Surrogate-model predictions

| Crystal | Space group | System | Functional | Remark | Result |
|---|---|---|---|---|---|
| quartz-type GeO2 | - | nearest-neighbour configuration of the S-on-O substitution and interstitial Cr | ML-predicted HSE06 | - | E_B (neutral) 0.46 eV |
| HfO2 | P21/c | interstitial Sr diffusion, monoclinic, charge +2 | ML-predicted HSE06 | - | migration barrier 2.38 eV |
| theta-Al2O3 | - | Zn at an Al site beside Li substituting for Al | ML-estimated HSE06 | - | fixed-charge binding energy for Li_Al(0) + Zn_Al(-1) → Li_Al–Zn_Al(-1) 0.35 eV |
| 4H-SiC | - | O replacing a Si atom beside Ga at a Si site | ML-predicted HSE06 | shallow levels aren't counted | energy of the +1/0 transition above the valence band top 1.14 eV |
| zinc-blende GaAs | F-43m | Si_Ga substitution beside a Ca atom occupying a Ga site | ML-HSE06 | - | complex binding energy with E_F at mid-gap 0.38 eV |
| diamond-cubic Ge | Fd-3m | nearest-neighbor pair of an O atom at an interstitial site and a Fe interstitial | ML-HSE06 | - | pair binding energy (Fe_i(+1) + O_i(0) → Fe_i–O_i(+1)) 0.41 eV |
| crystalline InGaZnO4, with Ga and Zn ordered in rows | - | Na on Ga's site next to interstitial Fe | estimated HSE06 | - | binding energy (positive if they attract) (Na_Ga(-2) + Fe_i(+1) → Na_Ga–Fe_i(-1)) 1.27 eV |